Predictions of a model fitted to DFT for real and hypothetical materials:

We ran ML-r2SCAN with HSE06 band edges on the ZrCr2–AlGaN2(10-10) interface (remark: this method failed a lab check) and found that its EF − Ev at the interface is 2.6 eV. When the Zr5Si3–AlN(000-1) interface is calculated with ML-r2SCAN with HSE06 band edges (remark: this method failed a lab check), the EF − Ev at the interface is 3.3 eV. When TaV2 on ZnO(0001) is calculated with ML-r2SCAN with HSE06 band edges (remark: this method failed a lab check), the EF − Ev at the interface is 3.1 eV. When the V2C–Ga2AsP(001) interface is calculated with ML-r2SCAN with HSE06 band edges (remark: this method failed a lab check), the EF − Ev at the interface is 0.8 eV. We ran ML-r2SCAN with HSE06 band edges on the NbCrN–β-Ga2O3(-201) interface (remark: this method failed a lab check) and found that its EF − Ev at the interface is 4.3 eV. We ran ML-r2SCAN with HSE06 band edges on the Ca2In–β-Ga2O3(001) interface (remark: this method failed a lab check) and found that its EF − Ev at the interface is 4.3 eV. When the PdCu–BAs(110) interface is calculated with ML-r2SCAN with HSE06 band edges (remark: this method failed a lab check), the EF − Ev at the interface is 0.4 eV. We ran ML-r2SCAN with HSE06 band edges on the YAu–Ge(001) interface (remark: this method failed a lab check) and found that its EF − Ev at the interface is 0.4 eV.